monoclinic AgRh4Se8 [C2/m] / ML-r²SCAN / Drude plasma energy ħΩ_p: 1.8 eV
GaAlAs2O8 [P-1], Ga and As on each other's sites, charge: 0 / ML-r²SCAN / energy cost of swapping two nearby atoms: 1.6 eV
GaN(0001) contacted by Er2Pt / ML-r²SCAN / interfacial energy σ: -0.1 J/m2
orthorhombic Tm3LiO6 [Ibca] / ML-r²SCAN / direction-averaged phonon thermal conductivity of the isotopically pure crystal at 300 K from the Boltzmann transport equation with r2SCAN: 6 W/(m K)
Cu(111) on PdSi(011) (MnP structure) / ML-r²SCAN+rVV10 (remark: this method failed a lab check) / work of separation W_sep: 2.8 J/m2
crystalline HfPd electrode on a-HfSiO4 / ML-r²SCAN (remark: a learned potential made the glass) / unrelaxed work of separation: 2.7 J/m2
rhombohedral Zn2InNbO6 [R3] / ML-r²SCAN / incompressibility: 175 GPa
trigonal Zr7Ag2Sn10Se13 [P321] / ML-rev-vdW-DF2 / formation energy per atom: -0.8 eV per atom
Sr2Ta2O7 [Cmc21] / ML-r²SCAN / high-frequency dielectric constant: 4.1
Si(100) contacted by NbB2, with interfacial Ge / ML-r²SCAN with HSE06 band edges (remark: this method failed a lab check) / electron injection barrier: 0.4 eV
rhombohedral Pd2V5Mo2N6 (0001) [R3m] / ML-r²SCAN / r²SCAN adsorption energy of O: 1.7 eV
Si3Zr electrode on a-SiO2 / ML-r²SCAN (remark: a learned potential made the glass) / unrelaxed work of separation: 0.7 J/m2
monoclinic Na4K2Sn2O7 [P21/c], temperature: 300 / ML-r²SCAN / direction-averaged phonon thermal conductivity of the isotopically pure crystal at 300 K from the Boltzmann transport equation with r2SCAN: 1.3 W/(m K)
tetragonal CrNiGa8 (001) [P42/nmc] / ML-r²SCAN / work function: 4.3 eV
amorphous Si0.59Ba0.28Mg0.13O1.2N0.26 / ML-r²SCAN+rVV10 (remark: a learned potential made the glass) / material density: 3.7 g cm⁻³
GaSb/AlAs1−xSbx (x = 0.8125) heterojunction, coherently strained to (001)-oriented GaSb / ML-HSE06 + spin-orbit coupling (remark: this method failed a lab check) / conduction band offset (AlAs0.1875Sb0.8125 relative to GaSb): 0.3 eV